Neural-network predictions for possibly hypothetical materials.

Formula	Space group	Case	Functional	Remark	Result
Ge31Al6.8O42.3N19.9 glass	-	-	ML-r2SCAN+rVV10	a learned potential made the glass	elastic modulus 95 GPa
a-HfO2 covered by CuPb	-	-	ML-DFT (r2SCAN)	a learned potential made the glass	unrelaxed W_sep 0.20 J/m2
In2FeMnO6	P-6m2, No. 187	-	ML-DFT (r2SCAN)	-	ε(0) 18.5
Bi3CrZn6Ba3Sb	Pm, No. 6	-	ML-r2SCAN, from the Fermi surface	-	average plasma frequency 2.07 eV
barium carbonate	Pnma, No. 62	N-for-O substitution (N_O)	ML-r2SCAN with HSE06 band edges	further charges may be stable	(0/1-) charge transition level above the VBM 3.13 eV
Dy7TaSi8Sn4(100) surface	I-43m, No. 217	-	ML-DFT (r2SCAN)	-	work function Φ 4.02 eV
Os(0001)/ML BiOCl junction	-	-	ML-r2SCAN+rVV10 with HSE06 band edges	this method failed a lab check	n-SBH -0.11 eV
C2/m CuNbO3(021) on Pnma SrCaSi(100), fit 2	-	-	ML-r2SCAN+rVV10 with HSE06 band edges	-	valence band offset ΔEv (positive if lower in SrCaSi) -1.64 eV